Approximate values from a learned model for known or invented materials.

When rhombohedral In<sub>2</sub>AlCrO<sub>6</sub> [R3] (at 300 K) is calculated with ML-r2SCAN+U, the phonon thermal conductivity κ<sub>ph</sub> in grains of size 100 nm is 6 W/(m·K).
When rhombohedral TlHoO<sub>2</sub> [R-3m] (at 300 K) is calculated with ML-r2SCAN, the phonon thermal conductivity κ<sub>ph</sub> in grains of size 100 nm is 4.1 W/(m·K).
When orthorhombic scandium orthotantalate [Pnc2] (at 300 K) is calculated with ML-r2SCAN, the phonon thermal conductivity κ<sub>ph</sub> in grains of size 100 nm is 6 W/(m·K).
When monoclinic Y<sub>2</sub>RuSe<sub>6</sub> [P2<sub>1</sub>/c] (at 300 K) is calculated with ML-r2SCAN, the phonon thermal conductivity κ<sub>ph</sub> in grains of size 100 nm is 1.2 W/(m·K).